Machine-learning estimates, not calculations

| compound | symmetry | case | method | remark | result |
|---|---|---|---|---|---|
| wurtzite GaN | P63mc | interstitial Cu next to interstitial N | estimated HSE06 | - | pair binding energy (energy cost of separating the pair) for Cu<sub>i</sub>[+1] + N<sub>i</sub>[0] -> (Cu<sub>i</sub>-N<sub>i</sub>)[+1] 0.84 eV |
| polar orthorhombic HfO<sub>2</sub> | Pca2<sub>1</sub> | Li substituting for Hf adjacent to S substituting for O | surrogate HSE06 | shallow levels aren't counted | trap level E<sub>t</sub> − E<sub>v</sub> (+3/+1) 1.78 eV |
| tetragonal ZrO<sub>2</sub> | - | migration of the N interstitial, q=-1 | surrogate HSE06 | - | migration barrier 1.48 eV |
| 4H-SiC | P63mc | C on Si's site next to interstitial vanadium (V, which isn't a vacancy) | ML-estimated HSE06 | - | pair binding energy (energy cost of separating the pair) for neutral defects 1.89 eV |